# ML estimates for known or invented materials

According to ML-DFT-HSE06, AlCl4 in C2/m has an estimated minimum direct band gap of 4.78 eV.